R-3m CsICl2(01-12) on C2/c Bi2Se3O10(110) was studied in ML-r2SCAN+rVV10 with HSE06 band edges, where its VBO (CsICl2 − Bi2Se3O10) equals 1.1 eV.

Within ML-r2SCAN+rVV10 with HSE06 band edges, R3m InSe(0001) on 4H SiC(10-10) is found to have a VBO (InSe − SiC) of 0.7 eV.

the monoclinic ZnV2O6(10-1)/orthorhombic SrTiO3(010) interface was studied in ML-r2SCAN+rVV10 with HSE06 band edges, where its VBO (ZnV2O6 − SrTiO3) equals -0.3 eV.

Within ML-r2SCAN+rVV10 with HSE06 band edges, the rhombohedral Cs2O(10-14)/cubic LiI(100) interface, lattice match 2 is found to have a VBO (Cs2O − LiI) of 2.1 eV.